Surrogate-model predictions

Q: What does ML-predicted hybrid DFT (HSE06) give for a Mg–Pt defect pair (MgSi–PtC) in 4H-SiC?
A: The binding energy of the complex for EF = Ev + Eg/2 (energy cost of separating the pair) is 2.42 eV.

Task: estimate the estimated hybrid DFT (HSE06) result for migration of the Re interstitial in GaN in P63mc, #186 (wurtzite, charge state +3).
Answer: migration barrier 2.13 eV

Q: What does estimated DFT (r2SCAN) give for diffusion of P-site Cl via P vacancies in InP in F-43m, #216 (zinc-blende, charge state +3)?
A: The migration barrier is 2.19 eV.

Task: estimate the ML-estimated hybrid DFT (HSE06) result for F on O's site next to Re on Hf's site in monoclinic HfO2 in P21/c (remark: shallow levels aren't counted).
Answer: (-/2-) defect level above the top of the valence band 5.39 eV

Q: What does estimated DFT (r2SCAN) give for Se migration by the interstitial mechanism in Sc2O3 in Ia-3 (bixbyite, charge 0)?
A: The migration barrier is 1.34 eV.

Q: What does ML-estimated hybrid DFT (HSE06) give for F on O's site next to In on Mg's site in MgO in Fm-3m?
A: The binding energy of the complex for F_O^{+} + In_Mg^{+} → (F_O-In_Mg)^{2+} (energy cost of separating the pair) is -0.64 eV.

Task: estimate the ML-hybrid DFT (HSE06) result for a Mo–Sn defect pair (MoAl–SnAl) in corundum (Al2O3) (remark: shallow levels aren't counted).
Answer: (2+/+) defect level below the bottom of the conduction band 4.18 eV

Q: What does estimated DFT (r2SCAN) give for migration of the Au interstitial in ZrO2 in P42/nmc, #137 (tetragonal, charge state +3)?
A: The migration barrier is 2.23 eV.

Q: What does estimated DFT (r2SCAN) give for Si migration by the interstitial mechanism in HfZrO4 in Pc (ordered ferroelectric, charge 0)?
A: The migration barrier is 1.25 eV.

Q: What does surrogate hybrid DFT (HSE06) give for a Be–Be defect pair (BeSi–BeSi) in alpha-quartz SiO2 in P3221, #154?
A: The binding energy of the complex for neutral defects (energy cost of separating the pair) is 2.48 eV.

Q: What does surrogate hybrid DFT (HSE06) give for O migration by the interstitial mechanism in MoS2 in P63/mmc (bulk 2H, charge -2)?
A: The migration barrier is 1.58 eV.

Task: estimate the ML-predicted hybrid DFT (HSE06) result for Ge on Be's site next to interstitial H in wurtzite BeO in P63mc.
Answer: binding energy of the complex for Ge_Be^{0} + H_i^{+} → (Ge_Be-H_i)^{+} (energy cost of separating the pair) 2.52 eV